According to ML-HSE06 + SOC, an indium phosphide/In0.8125Ga0.1875As0.1875P0.8125 heterostructure, (001) orientation, at the in-plane lattice constant of GaAs (remark: this method failed a lab check) has a valence band offset (InP relative to In0.8125Ga0.1875As0.1875P0.8125) of -0.08 eV.

According to ML-HSE06 + SOC, an In0.1875Ga0.8125Sb/InAs0.875P0.125 heterostructure, (001) orientation, at the in-plane lattice constant of GaAs (remark: this method failed a lab check) has a valence band offset (In0.1875Ga0.8125Sb relative to InAs0.875P0.125) of 0.94 eV.

At the ML-HSE06 + SOC level, GaP0.4375Sb0.5625/In0.8125Ga0.1875As0.6875P0.3125 on InP(001) (remark: this method failed a lab check) shows a valence band offset (GaP0.4375Sb0.5625 relative to In0.8125Ga0.1875As0.6875P0.3125) of 0.40 eV.

At the ML-HSE06 + SOC level, In0.1875Ga0.8125Sb/InAs0.875Sb0.125 on GaAs0.4375Sb0.5625(001) (remark: this method failed a lab check) shows a valence band offset (In0.1875Ga0.8125Sb relative to InAs0.875Sb0.125) of 0.59 eV.

At the ML-HSE06 + SOC level, an In0.625Al0.1875Ga0.1875As/In0.9375Al0.0625P heterostructure, (001) orientation, at the in-plane lattice constant of InP (remark: this method failed a lab check) shows a valence band offset (In0.625Al0.1875Ga0.1875As relative to In0.9375Al0.0625P) of 0.39 eV.

According to ML-HSE06 + SOC, an InAs0.6875P0.3125/Zn0.75Mg0.25Se heterostructure, (001) orientation, at the in-plane lattice constant of Al0.6875Ga0.3125Sb (remark: this method failed a lab check) has a valence band offset (InAs0.6875P0.3125 relative to Zn0.75Mg0.25Se) of 0.68 eV.

According to ML-HSE06 + SOC, an In0.125Al0.0625Ga0.8125Sb/In0.9375Ga0.0625Sb heterostructure, (001) orientation, at the in-plane lattice constant of InSb (remark: this method failed a lab check) has a valence band offset (In0.125Al0.0625Ga0.8125Sb relative to In0.9375Ga0.0625Sb) of 0.20 eV.

At the ML-HSE06 + SOC level, a Mg0.125Hg0.875O/Al0.4375Ga0.5625N heterostructure, (0001) orientation, at the in-plane lattice constant of GaN (remark: this method failed a lab check) shows a valence band offset (Mg0.125Hg0.875O relative to Al0.4375Ga0.5625N) of 0.73 eV.

At the ML-HSE06 + SOC level, an In0.1875Al0.125Ga0.6875As/In0.125Al0.875As heterostructure, (001) orientation, at the in-plane lattice constant of GaAs (remark: this method failed a lab check) shows a valence band offset (In0.1875Al0.125Ga0.6875As relative to In0.125Al0.875As) of 0.44 eV.

At the ML-HSE06 + SOC level, an In0.1875Ga0.8125As/Zn0.6875Cd0.3125S heterostructure, (110) orientation, at the in-plane lattice constant of GaAs (remark: this method failed a lab check) shows a valence band offset (In0.1875Ga0.8125As relative to Zn0.6875Cd0.3125S) of 1.56 eV.

At the ML-HSE06 + SOC level, a Hg0.25Mg0.75Se0.6875Te0.3125/Al0.25Ga0.75As0.125Sb0.875 heterostructure, (110) orientation, at the in-plane lattice constant of GaP (remark: this method failed a lab check) shows a valence band offset (Hg0.25Mg0.75Se0.6875Te0.3125 relative to Al0.25Ga0.75As0.125Sb0.875) of -1.36 eV.

At the ML-HSE06 + SOC level, In0.5625Ga0.4375As0.375P0.625/In0.625Ga0.375As on InP(001) (remark: this method failed a lab check) shows a valence band offset (In0.5625Ga0.4375As0.375P0.625 relative to In0.625Ga0.375As) of -0.20 eV.